ML estimates for possibly hypothetical materials.

ML-r²SCAN+rVV10 gives amorphous Co39Si30Bi20Sr11 oxide (remark: a learned potential made the glass) a Young's modulus of 64 GPa.